crystal; space group; theory; shear-wave speed c_s [km/s]
Ni7W; C2/m; ML-DFT (r2SCAN); 3.0
Rb2LiRhBr6; P2_1, monoclinic; ML-r²SCAN+rVV10; 1.5
Re3Pd20W; Cmmm, orthorhombic; ML-DFT (r2SCAN); 2.4
KCr(SO4)2 (anhydrous chrome alum); P-3, trigonal; ML-r²SCAN+U; 3.1
Nb5Co4; C2/m, monoclinic; ML-DFT (r2SCAN); 2.6
Ba5Se4S; Immm; ML-r²SCAN+rVV10; 2.2
ordered CaSn0.5Ge0.5O3; P-1, triclinic; ML-DFT (r2SCAN); 4.1
Hf2RuZn; R3m, rhombohedral; ML-r²SCAN+rVV10; 2.3
Y7B2Mo14Rh42; Pmm2, orthorhombic; ML-DFT (r2SCAN); 3.0
Ti3Ag2Ge3; C2/m; ML-DFT (r2SCAN); 2.6
WNi2O3; P4/mmm, tetragonal; ML-DFT (r2SCAN); 3.1
Sc6Pt5Ir; Cmmm, orthorhombic; ML-DFT (r2SCAN); 1.9
TmIr2; Fd-3m, cubic; ML-DFT (r2SCAN); 2.3
K4TeSeO6; P2_1/c, monoclinic; ML-r²SCAN+rVV10; 2.1
ordered Hf0.5Zr0.5SiRu4; Pmn2_1, orthorhombic; ML-DFT (r2SCAN); 3.0
Ca7Ga3Sn2Pd9; P63mc; ML-DFT (r2SCAN); 2.1